Q: What does ML-r²SCAN+rVV10 with HSE06 band edges give for single-layer WSSe (S side down) supported on Ag(110) (remark: this method failed a lab check)?
A: The barrier height ΦBn is 0.3 eV.

Task: estimate the ML-r²SCAN+U result for SrLaCrFeO6 (space group Cm).
Answer: me* 3 m₀

Task: estimate the ML-r²SCAN with HSE06 band edges result for HfB2 in contact with β-Ga2O3(001) (remark: this method failed a lab check).
Answer: barrier height ΦBn 0.1 eV

Task: estimate the ML-r2SCAN result for the neutral point defect V_{Au} in Au2Ag3 (space group P-6m2, #187) (μ_Au at the Au-rich limit).
Answer: E_form 0.7 eV

Task: estimate the ML-r²SCAN with HSE06's shift result for amorphous Te41Se25F34 (at.%) (remark: a learned potential made the glass; this method failed a lab check).
Answer: predicted Tauc-plot optical bandgap 1.4 eV

Q: What does ML-r²SCAN with HSE06's shift give for amorphous Ga13Sb46Se41 (at.%) (remark: a learned potential made the glass; this method failed a lab check)?
A: The predicted Tauc-plot optical bandgap is 0.6 eV.

Task: estimate the ML-HSE06 result for ScMgTl2F7 (space group Imma, #74).
Answer: optical dielectric constant 2.7

Task: estimate the ML-HSE06 result for Sr6Si2O(10-1) surface (space group P21/c, #14) (from the bulk band edges).
Answer: valence band maximum below the vacuum level 2.4 eV

Q: What does ML-HSE06 give for O vacancy in Sr4Nb2O9 (space group P63/m) (remark: further charges may be stable)?
A: The E(-/0) - E_VBM is 4.8 eV.

Q: What does ML-r²SCAN+rVV10 give for single-layer PtSe2 supported on Al(111)?
A: The unrelaxed work of separation W_sep is 0.7 J/m².

Q: What does ML-HSE06 give for the point defect Cr_{Zn} in ordered Cd0.2Zn0.8S (space group R3m, #160) (remark: further charges may be stable)?
A: The E(-/0) - E_VBM is 2.4 eV.

Task: estimate the ML-HSE06 with spin-orbit coupling where it matters, averaged at 300 K, over all directions result for BeMg3Sr8O12 (space group P-1, #2).
Answer: average hole effective mass (HSE06) 3 m₀

Task: estimate the ML-r²SCAN+U result for vanadium(V) oxide (space group P42/mbc, #135) (remark: without LO-TO splitting).
Answer: ω_max(Γ) 1081 cm^-1

Task: estimate the ML-r2SCAN result for ZrSi2O6(11-1) surface (space group C2/c, #15) (from the bulk band edges).
Answer: valence band maximum below the vacuum level 8.7 eV

Task: estimate the ML-r2SCAN result for a-SiO2/a-HfO2 (oxide layer: 75% Tl + 25% Po) (remark: a learned potential made the glass; this method failed a lab check; the HfO2 is largely crystalline).
Answer: threshold-voltage change (ΔVTH) -1.13 V

Q: What does ML-r²SCAN with HSE06 band edges give for the point defect Ti_{Mg} in inverse spinel magnesium aluminate (space group P4122, #91) (optimal growth conditions for forming the defect) (remark: further charges may be stable)?
A: The E_form (EF at midgap) is -0.7 eV.

Q: What does ML-r²SCAN+rVV10 give for a Pt3Ge2(100) (Pnma)/SiO2(01-11) (P3221) junction (remark: this method failed a lab check)?
A: The work of separation W_sep is 1.3 J/m².

Q: What does ML-r2SCAN give for amorphous W68Al32 (remark: a learned potential made the glass; the modulus is about 15% above a fully relaxed glass's)?
A: The elastic modulus (E) is 205 GPa.

Q: What does ML-r²SCAN with HSE06 band edges give for the point defect Li_{i} in beta-beryllium oxide (optimal growth conditions for forming the defect) (remark: further charges may be stable)?
A: The E_form (EF at midgap) is 1.3 eV.

Task: estimate the ML-r2SCAN result for PbInPdRhBa(001) surface (space group P4/nmm, #129).
Answer: E_surf 0.8 J/m²

Task: estimate the ML-HSEsol result for Nowotny–Juza lithium zinc nitride (remark: without LO-TO splitting).
Answer: ω_max(Γ) 521 cm^-1

Q: What does ML-r²SCAN+rVV10 with HSE06 band edges give for Na2HgO2(110) (I4/mmm)/WSe2(0001) (P63/mmc)?
A: The hole barrier from Na2HgO2 into WSe2 is -0.7 eV.

Q: What does ML-r2SCAN give for the neutral point defect V_{C} in Hf2NdC3 (space group Immm, #71) (μ_C at the C-rich limit)?
A: The E_form is 0.0 eV.

Q: What does ML-r²SCAN with HSE06's shift give for amorphous Si0.67Al0.33O0.44N0.93 (remark: a learned potential made the glass; this method failed a lab check)?
A: The predicted Tauc-plot optical bandgap is 4.9 eV.

Q: What does ML-r2SCAN give for AlMg(100) surface (space group Fd-3m, #227)?
A: The work function φ is 3.9 eV.

Task: estimate the ML-r²SCAN+rVV10 result for a HoS(100) (Fm-3m)/CaO(100) (Fm-3m) junction (remark: this method failed a lab check).
Answer: work of separation W_sep 0.6 J/m²

Task: estimate the ML-HSE06 result for the point defect Dy_{Cd} in CdMgSi2P4 (space group I-4, #82) (remark: further charges may be stable; 4f levels left out).
Answer: E(0/+) - E_VBM 2.0 eV

Q: What does ML-r2SCAN give for Os3Ti3Si2B (space group P-62m, #189)?
A: The E_f is -0.8 eV/atom.

Q: What does ML-r2SCAN give for Sr4SiGa (space group C2/c, #15)?
A: The intraband plasma frequency is 1.8 eV.

Task: estimate the ML-r2SCAN result for SrRuSbO6 (space group P312).
Answer: predicted band-gap energy 1.4 eV

Q: What does an ML model of the study of a defect (r²SCAN+rVV10, against HSE06's band edges) give for interstitial H in Sn3O2F2 (space group Cmc21) (remark: further charges may be stable)?
A: The defect formation energy at mid-gap under the most favorable growth conditions is 1.5 eV.

Task: estimate the ML-r²SCAN+rVV10 result for amorphous Ta75Y25 oxide (remark: a learned potential made the glass).
Answer: elastic modulus (E) 96 GPa